Calculated results with some random noise added

compound & symmetry & system & functional & remark & result \\
\hline
monoclinic ZrO2 & P2_1/c, no. 14 & substitutional Hf impurity at the Zr site next to a substitutional Al impurity at the Zr site & approximate HSE06 & the host may rearrange around Al_Zr–Hf_Zr(+1) & donor level (+/0) above Ev 0.21 eV \\
β-Ga2O3 & C2/m, no. 12 & substitutional F impurity at the O site next to a substitutional F impurity at the O site & approximate HSE06 & at or just beyond a band edge in HSE06 & transition level (2+/0) above Ev 4.46 eV \\
beta-Si3N4 & P6_3/m, no. 176 & substitutional Mg impurity at the Si site next to a substitutional Hf impurity at the Si site & approximate HSE06 & - & acceptor level (0/-) above Ev 0.38 eV \\
corundum (Al2O3) & - & substitutional Ca impurity at the Al site next to a substitutional C impurity at the Al site & approximate HSE06 & C_Al–Ca_Al(-4) has rearranged away from the named sites; the host may rearrange around C_Al–Ca_Al(-4); C_Al–Ca_Al(-4) may not be converged & transition level (3-/4-) above Ev 7.13 eV \\
HfZrO4 & Pc & W on Hf's site next to interstitial H, an ordered alloy & approximate HSE06 & some electrons of W_Hf–H_i(-3) may be the host's own & triple acceptor level (2-/3-) above Ev 5.03 eV \\
HfO2 & Pca2_1, no. 29 & substitutional Y impurity at the Hf site next to a substitutional C impurity at the O site & approximate HSE06 & - & acceptor level (0/-) above Ev 3.63 eV \\
Si & - & Se at a substitutional site next to S at a substitutional site & approximate HSE06 & - & double donor level (2+/+) above Ev 0.5 eV \\
cubic Sc2O3 & - & substitutional N impurity at the O site next to a substitutional F impurity at the O site & approximate HSE06 & - & double acceptor level (-/2-) above Ev 5.72 eV \\
GaN & - & substitutional Ca impurity at the Ga site next to a substitutional As impurity at the N site & approximate HSE06 & As_N–Ca_Ga can rearrange into a lower defect & triple donor level (3+/2+) above Ev 0.91 eV \\
romarchite (SnO) & - & substitutional Ga impurity at the Sn site & approximate HSE06 & - & donor level (+/0) above Ev 0.19 eV \\
ZrSiO4 & I4_1/amd, no. 141 & substitutional F impurity at the O site & approximate HSE06 & the host may rearrange around F_O(-1) & transition level (+/-) above Ev 5.48 eV \\
hexagonal BN & - & substitutional Mg impurity at the B site next to a substitutional Be impurity at the B site & approximate HSE06 & Be_B–Mg_B(-1) has rearranged away from the named sites; Be_B–Mg_B(-2) has rearranged away from the named sites & double acceptor level (-/2-) above Ev 3.01 eV \\
4H-SiC & P6_3mc, no. 186 & substitutional P impurity at the C site next to a substitutional Cl impurity at the C site & approximate HSE06 & - & donor level (+/0) above Ev 2.54 eV \\
GaAs & - & Ga-on-As antisite defect next to a substitutional Be impurity at the Ga site & approximate HSE06 & at or just beyond a band edge in HSE06 & triple acceptor level (2-/3-) above Ev 1.42 eV \\
zircon-type HfSiO4 & - & substitutional P impurity at the Si site next to a substitutional La impurity at the Hf site & approximate HSE06 & - & transition level (0/2-) above Ev 5.76 eV \\
ZnO & - & oxygen divacancy & approximate HSE06 & v_O–v_O(+4) may not be converged & transition level (4+/2+) above Ev 0.12 eV \\
wurtzite AlN & P63mc & O on N's site next to interstitial N & approximate HSE06 & O_N–N_i(+3) is lower with its parts further apart; the host may rearrange around O_N–N_i(+3); O_N–N_i(+2) is lower with its parts further apart; the host may rearrange around O_N–N_i(+2) & triple donor level (3+/2+) above Ev 0.13 eV \\
Ge & - & Li at an interstitial site next to a single vacancy & approximate HSE06 & the atom fills the vacancy & double acceptor level (-/2-) above Ev 0.52 eV \\
CuAu-I ordered InGaAs2 & - & substitutional Zn impurity at the Ga site next to a substitutional C impurity at the As site, an ordered alloy & approximate HSE06 & at or just beyond a band edge in HSE06 & double acceptor level (-/2-) above Ev -0.55 eV \\
wurtzite BeO & - & beryllium divacancy & approximate HSE06 & v_Be–v_Be(-3) may not be converged; v_Be–v_Be can rearrange into a lower defect & triple acceptor level (2-/3-) above Ev 3.09 eV \\
rhombohedral perovskite LaAlO3 & - & substitutional Sr impurity at the La site next to a substitutional N impurity at the O site & approximate HSE06 & N_O–Sr_La(+5) may not be converged & transition level (5+/3+) above Ev 0.7 eV \\
zinc-blende GaP & F-43m & S on P's site next to interstitial H & approximate HSE06 & - & transition level (2+/0) above Ev 0.51 eV \\
InGaZnO4 & P2/m, no. 10 & substitutional Li impurity at the Zn site, an ordered alloy & approximate HSE06 & - & acceptor level (0/-) above Ev 0.57 eV \\
C & Fd-3m & O on C's site next to Sn on C's site & approximate HSE06 & - & double donor level (2+/+) above Ev -0.09 eV \\